1. 1L-SnO/Y (0001): ML-r²SCAN+rVV10 with HSE06 band edges (remark: this method failed a lab check) Schottky barrier to the conduction band 1.61 eV
2. In₀.₉₃₇₅Al₀.₀₆₂₅As₀.₈₇₅Sb₀.₁₂₅/InP₀.₃₇₅As₀.₆₂₅ heterostructure grown on Zn₀.₁₂₅Cd₀.₈₇₅Te(001): ML-HSE06+SOC (remark: this method failed a lab check) conduction-band edge of InAs₀.₆₂₅P₀.₃₇₅ above that of In₀.₉₃₇₅Al₀.₀₆₂₅As₀.₈₇₅Sb₀.₁₂₅ 0.09 eV
3. ZnSe₀.₈₇₅S₀.₁₂₅/In₀.₁₂₅Al₀.₅Ga₀.₃₇₅As heterostructure grown on AlAs(110): ML-HSE06+SOC (remark: this method failed a lab check) valence-band edge of ZnS₀.₁₂₅Se₀.₈₇₅ above that of In₀.₁₂₅Al₀.₅Ga₀.₃₇₅As -0.82 eV
4. Pd₃Ge₂O₈ [No. 164], missing palladium atom (V_Pd): ML-HSE06 (remark: further charges may be stable) acceptor ionization energy (0/-) 0.65 eV
5. AcZnBi₆Mo₃O₁₈ [No. 221]: ML-r2SCAN elastic shear modulus 64 GPa
6. PaTa₂Ag₃O₉ [No. 4], neutral missing protactinium atom (V_Pa), Pa-rich: ML-r2SCAN energy of formation 14.39 eV
7. Ga₂GeTe [No. 115]: ML-HSE06 estimated energy gap 0.74 eV
8. Fe3SeGa [R-3m], (01-12) surface: ML-r2SCAN surface energy σ 0.91 J m-2